Output of a DFT surrogate.

ML-DFT-HSE06 gives Ag2Cl16CoNiPu2Sc2 [P-31c] a predicted band gap of 2.35 eV.

ML-GW (G0W0 from r2SCAN) predicts that P-gold monobromide has a predicted band gap of 2.93 eV.

ML-r2SCAN+rVV10 predicts that AsCaMgSbSr [Cmc21] has an effective mass of a hole (m*h) of 0.51 m_0.

ML-r2SCAN+rVV10 gives Al3Sc(111)/W-terminated WC(0001) (remark: this method failed a lab check) a work of separation W_sep of 3.96 J/m^2.

ML-r2SCAN+rVV10 predicts that the interchange of one Te atom and one Y atom in cesium yttrium aluminum telluride CsY3Al4Te2 [P-6m2] (charge: 0) has a close anti-site pair energy of 4.23 eV.

ML-r2SCAN on a learned potential's paths predicts that migration of the potassium interstitial in Bi8H2K7O13Ru7Sb [P4/nmm] (ion charge: 1, path: the easiest) has a barrier height for migration of 0.43 eV.

ML-r2SCAN with HSE06 band edges predicts that C on P's site in InGa3P4 [P-43m] (remark: further charges may be stable) has a (0/-) level relative to the valence band maximum of 0.04 eV.

ML-r2SCAN+rVV10 predicts that non-crystalline Si0.84Zr0.16OxNy (N/(N+O) = 0.28) (remark: a learned potential made the glass) has a density ρ of 2.97 g/cc.

ML-r2SCAN+rVV10 gives Fm-3m TiN(100) on Pn-3m Cu2O(110) (remark: this method failed a lab check) a work of separation W_sep of 1.82 J/m^2.

ML-DFT-r2SCAN gives ZrO2 with a crystalline HfZrN2 metal gate (remark: a learned potential made the glass) a W_sep (unrelaxed) of 2.41 J/m^2.

ML-DFT-r2SCAN gives the (0001) surface of As2Cs3NdO8 [P-3m1] (remark: 4f levels left out) an ionization potential (IP) of 5.31 eV.

ML-DFT-r2SCAN predicts that SrMg2N2 [P-3m1] has a static dielectric constant of 15.9.

ML-r2SCAN+rVV10 with HSE06 band edges predicts that substitutional barium on the potassium site (BaK) in potassium copper plutonium selenide KCuPuSe3 [Cmcm] (under the most favorable growth conditions for the defect) (remark: further charges may be stable) has a formation energy with the Fermi level at midgap of -0.02 eV.

ML-DFT-HSE06 predicts that the (10-1) surface of B3Ca4HoO10 [Cm] (from the bulk band edges) (remark: 4f levels left out) has an ionization potential (IP) of 6.59 eV.

ML-DFT-r2SCAN gives HfSiO4 with a Tc metal gate (remark: a learned potential made the glass; this method failed a lab check) an effective work function of 4.33 eV.

ML-DFT-HSE06 gives BCo2SiY [I4mm] a predicted band gap of 0.00 eV.